Machine-learning estimates, not calculations

Calculations on monoclinic Cu$_2$SiSe$_3$ (010) covered by cubic Co$_2$MnSi (110) with surrogate r2SCAN+rVV10 (remark: this method failed a lab check: work of separation) yield a work of separation of 1.94 J/m².
With surrogate r2SCAN+rVV10, we obtain for orthorhombic Si$_2$CN$_4$ (100) covered by tetragonal MoO$_2$ (001) (remark: this method failed a lab check: work of separation) a work of separation of 1.51 J/m².
With surrogate r2SCAN+rVV10, we obtain for cubic RbI (100) covered by monoclinic CoGe (100) (remark: this method failed a lab check: work of separation) a work of separation of 0.39 J/m².
With surrogate r2SCAN+rVV10, we obtain for hexagonal Tm (0001) covered by orthorhombic ZrGe (001) a work of separation of 2.75 J/m².
Calculations on orthorhombic CaTi$_2$O$_4$ (001) covered by cubic Au (110) with surrogate r2SCAN+rVV10 yield a work of separation of 2.01 J/m².
With surrogate r2SCAN+rVV10, we obtain for orthorhombic Ge$_2$ON$_2$ (110) covered by cubic LaMg$_3$ (100) (remark: this method failed a lab check: work of separation) a work of separation of 3.17 J/m².
With surrogate r2SCAN+rVV10, we obtain for rhombohedral RbSmSe$_2$ (0001) covered by rhombohedral SrSn$_2$As$_2$ (0001) (remark: this method failed a lab check: work of separation) a work of separation of 0.27 J/m².
With surrogate r2SCAN+rVV10, we obtain for Ca-ended CaTiO$_3$ (010) with a Mg (0001) overlayer (remark: this method failed a lab check: a work of adhesion's change between two substrates) a work of separation of 0.74 J/m².
Calculations on hexagonal Co (10$\bar{1}$1) covered by cubic Cr (100) with surrogate r2SCAN+rVV10 yield a work of separation of 4.33 J/m².
With surrogate r2SCAN+rVV10, we obtain for tetragonal Bi$_2$O$_2$Se (103) covered by cubic Mg$_3$P$_2$ (110) a work of separation of 1.38 J/m².
With surrogate r2SCAN+rVV10, we obtain for P6/mmm NbB2(11-20) on P4/nmm SnO(001) (remark: this method failed a lab check: work of separation) a work of separation of 1.02 J/m².
Calculations on orthorhombic RuB$_2$ (110) covered by tetragonal Mn$_2$Au (110) with surrogate r2SCAN+rVV10 yield a work of separation of 3.18 J/m².
Calculations on Fm-3m PtIn2(111) on Fm-3m BaF2(111) with surrogate r2SCAN+rVV10 (remark: this method failed a lab check: work of separation) yield a work of separation of 0.69 J/m².
Calculations on cubic VTc (100) covered by orthorhombic W$_2$C (101) with surrogate r2SCAN+rVV10 yield a work of separation of 6.33 J/m².
With surrogate r2SCAN+rVV10, we obtain for cubic ScNi$_2$ (111) covered by tetragonal V$_3$B$_2$ (100) a work of separation of 4.92 J/m².
Calculations on hexagonal Sc$_2$O$_2$S (0001) covered by cubic Rh (111) with surrogate r2SCAN+rVV10 (remark: this method failed a lab check: work of separation) yield a work of separation of 1.33 J/m².
Calculations on cubic InAs (110) covered by orthorhombic NiSb$_2$ (010) with surrogate r2SCAN+rVV10 (remark: this method failed a lab check: work of separation) yield a work of separation of 0.74 J/m².
With surrogate r2SCAN+rVV10, we obtain for Cu(111) on HfSi(210) (FeB structure) (remark: this method has passed no lab check, and failed one on pairs that react) a work of separation of 2.98 J/m².
With surrogate r2SCAN+rVV10, we obtain for trigonal MgCl$_2$ (0001) covered by cubic Pb (111) (remark: this method failed a lab check: work of separation) a work of separation of 0.23 J/m².
Calculations on orthorhombic MoGe$_2$ (101) covered by cubic RhSi (100) with surrogate r2SCAN+rVV10 yield a work of separation of 2.66 J/m².
With surrogate r2SCAN+rVV10, we obtain for I4/mcm CuAl2(110) on Fm-3m SrF2(111) (remark: this method failed a lab check: work of separation) a work of separation of 0.63 J/m².
Calculations on tetragonal Ti$_5$Te$_4$ (100) covered by cubic LaZn (110) with surrogate r2SCAN+rVV10 yield a work of separation of 1.03 J/m².
With surrogate r2SCAN+rVV10, we obtain for I41/amd Sn(110) on Pnma Ca2Sn(001) (remark: this method failed a lab check: work of separation) a work of separation of 1.38 J/m².
Calculations on tetragonal FePt (001) covered by trigonal Ti$_2$O (01$\bar{1}$1) with surrogate r2SCAN+rVV10 yield a work of separation of 4.4 J/m².
Calculations on orthorhombic RuGa$_2$ (010) covered by hexagonal SrCuAs (0001) with surrogate r2SCAN+rVV10 yield a work of separation of 1.34 J/m².
With surrogate r2SCAN+rVV10, we obtain for Fm-3m Cu(111) on I-42d AgAlS2(110) (remark: this method failed a lab check: work of separation) a work of separation of 1.28 J/m².
Calculations on hexagonal MoP (10$\bar{1}$0) covered by cubic La (110) with surrogate r2SCAN+rVV10 yield a work of separation of 3.25 J/m².
Calculations on cubic RbGeI$_3$ (110) covered by W (110) (Im$\bar{3}$m) with surrogate r2SCAN+rVV10 (remark: this method failed a lab check: work of separation) yield a work of separation of 1.45 J/m².
With surrogate r2SCAN+rVV10, we obtain for Fd-3m Bi2Ru2O7(100) on Pnma Co2Si(001) a work of separation of 2.22 J/m².
Calculations on cubic LiBr (110) covered by orthorhombic LaRhO$_3$ (100) with surrogate r2SCAN+rVV10 yield a work of separation of 1.38 J/m².
With surrogate r2SCAN+rVV10, we obtain for cubic Al (111) covered by cubic Pd$_3$Sn (111) a work of separation of 3.32 J/m².
Calculations on cubic MgCu$_2$ (100) covered by hexagonal Ti (0001) with surrogate r2SCAN+rVV10 yield a work of separation of 3.41 J/m².